formula	theory	remark	result
a-As₁₁Se₇₀Si₁₉	ML-HSE06 hybrid DFT	a learned potential made the glass	estimated bandgap energy with band tails omitted 2.61 eV
amorphous Al89Mg11 oxide	ML-HSE06 hybrid DFT	a learned potential made the glass	estimated band gap E_g including band-tail states 5.08 eV
amorphous As23Si24Se25Te28	ML-HSE06 hybrid DFT	a learned potential made the glass	estimated bandgap energy with band tails omitted 1.97 eV
a-Si₀.₅₈Ta₀.₄₂O₂.₂₁	ML-HSE06 hybrid DFT	a learned potential made the glass	estimated band gap E_g including band-tail states 5.17 eV
a-As₂₉Sb₁₀Se₃₉Te₂₂	ML-HSE06 hybrid DFT	a learned potential made the glass	estimated bandgap energy with band tails omitted 1.72 eV
a-S₉Sb₂₅Se₅₄Si₁₂	ML-r²SCAN+D3	a learned potential made the glass	estimated bandgap energy with band tails omitted 1.83 eV
amorphous Ti50S30La20 oxide	ML-r2SCAN meta-GGA	a learned potential made the glass	estimated band gap E_g including band-tail states 2.89 eV
a-As₄₇Ga₁₂Ge₇S₃₄	ML-HSE06 hybrid DFT	a learned potential made the glass	estimated bandgap energy with band tails omitted 2.04 eV
a-Se₉₂Si₈	ML-HSE06 hybrid DFT	a learned potential made the glass	estimated bandgap energy with band tails omitted 2.33 eV
a-Si₀.₅₅Ti₀.₄₃La₀.₀₂OxNy (N/(N+O) = 0.4)	ML-HSE06 hybrid DFT	a learned potential made the glass	estimated band gap E_g including band-tail states 2.93 eV
amorphous As85Sc15 oxide	ML-r2SCAN meta-GGA	a learned potential made the glass	estimated band gap E_g including band-tail states 3.39 eV
amorphous S12In3Se85	ML-r²SCAN+D3	a learned potential made the glass	estimated bandgap energy with band tails omitted 1.57 eV